README: all listed values are machine-learned estimates of what the stated method would give and should not be cited as calculations or measurements. Some random noise has been added.

For a system consisting of one Pt atom in an interstitial position immediately neighbouring Pd substituting for Ge in SiGe, ordered as zinc blende (the real alloy is random), the surrogate HSE06 pair binding energy (energy of the isolated neutral defects minus that of the neutral pair) is 1.99 eV.
Within the surrogate r2SCAN+rVV10 approximation, the separation energy per unit area (after relaxation, impurity kept on the side that minimizes the energy) for MgF2(101) (rutile structure) coated with Pt3Sn(111), with S impurities at 7.9e14 cm⁻² at the boundary (remark: this method failed a lab check: a work of adhesion's change between two substrates) takes the value about 0.5 J/m2.
The surrogate r2SCAN prediction for the minimum segregation energy (interface minus semiconductor interior, at the most favourable site) of one C atom in an interstitial position at the amorphous Al2Ti2O7/Si(001) interface (remark: an idealized interface; a learned potential made the glass) is -1.2 eV.
The table lists the surrogate HSE06 defect-pair binding energy (all species neutral, positive for attraction) for one Fe atom adsorbed on the sheet and Fe at a site normally held by Mo side by side in monolayer MoSe2 as 2.63 eV.
For the impurity-modified work of separation for the Mg(0001)/B-ended MgB2(0001) (aluminium diboride structure) boundary decorated with 1.1e15 C atoms per square centimetre (remark: not checked against measurements), the surrogate r2SCAN value is 1.74 J/m2.
Here the pair stabilization energy (energy saved by combining two neutral defects into a neutral complex) for a defect pair in MgO with Ni on the Mg sublattice next to Sb substituting for O is given by surrogate HSE06 as 5.18 eV.
Applied to Se substituting for O with Te occupying one O site as its nearest neighbour in α-Al2O3, surrogate HSE06 gives the neutral complex binding energy as 0.3 eV.
Note on substitutional Al on the Si site at the Si(111) face beneath a layer of WP2 (remark: an idealized interface): interfacial dopant segregation energy with surrogate r2SCAN is -1.6 eV.
In surrogate HSE06, the defect-pair binding energy associated with one Re atom in place of a host Si atom and substitutional vanadium on the Hf site on neighbouring sites in hafnon, HfSiO4 (remark: all defects neutral) is about 6.2 eV.
For the neutral complex binding energy of the 1NN complex of P occupying one Si site with the Cu interstitial in ZrSiO4 (I41/amd), surrogate HSE06 yields about 0.65 eV.
We report the surrogate HSE06 neutral-pair binding energy for one Bi atom in place of a host O atom and Mn at an interstitial site on neighbouring sites in rutile SnO2 as 0.4 eV.
The surrogate r2SCAN functional places the segregation energy (energy change on moving the dopant from inside the semiconductor to its most stable interface site) for the ScZn12/Si(111) interface with a single Ti interstitial (remark: an idealized interface) at -1.0 eV.
System: Ni(001) on Pd-ended delafossite-type PdCoO2(0001) with O at an areal density of 13.5 nm^-2 where the two meet (remark: not checked against measurements); functional: surrogate r2SCAN; work of separation after relaxation: 2.3 J/m².
The pair binding strength (energy by which the neutral pair lies below its separate neutral constituents) that surrogate HSE06 assigns to one Na atom in an interstitial position directly beside the Sr-on-Ga substitution in zinc-blende GaP is about 2.7 eV.
According to surrogate r2SCAN, the film-substrate work of separation (including relaxation, with the impurity remaining on the surface where it is more stable) for a film of Sn(100) on LiNbO3(11-20) (lithium niobate structure) with 8.2 B atoms per square nanometre at the interface (remark: not checked against measurements) equals 0.3 J/m2.
The predicted relaxed separation work (lower of the values for leaving the impurity on the film or on the substrate) for Ag(001) on Sr-ended SrHfO3(010) (orthorhombic perovskite structure) with 7.5 atoms of Si per square nanometre between them (remark: not checked against measurements), using surrogate r2SCAN, is 0.85 J/m².
The pairing energy (isolated neutral defects minus neutral pair, positive if bound) obtained with surrogate HSE06 for an extra Au atom between lattice sites as a nearest neighbour of the Ti_i defect in silicon is about 1.0 eV.
